* BaY2O4 [P21/c], I on O's site, in the growth that favours it most: ML-r2SCAN with HSE06 band edges (remark: further charges may be stable) formation energy with the Fermi level at midgap 1.8 eV
* SrIn<sub>2</sub>Se<sub>4</sub> (strontium indium selenide) [Fddd], Mg substituting for In (MgIn), at the chemical potential limit most favorable to the defect: ML-r2SCAN+rVV10 with HSE06 band edges (remark: further charges may be stable) formation energy with the Fermi level at midgap 0.3 eV
* NaZnP (sodium zinc phosphide) [P4/nmm], vacancy on the Zn sublattice (VZn), at the chemical potential limit most favorable to the defect: ML-r2SCAN with HSE06 band edges (remark: further charges may be stable) formation energy with the Fermi level at midgap 0.3 eV
* CdZn3Se4 [P-43m], interstitial O: an ML model of the study of a defect (r2SCAN, against HSE06's band edges) (remark: further charges may be stable) mid-gap defect formation energy in the most favourable chemical-potential limit 1.8 eV